Lu3Ta/a-ZrO2 interface by ML-r2SCAN meta-GGA (remark: a learned potential made the glass; this method failed a lab check) -> effective work function 3.58 eV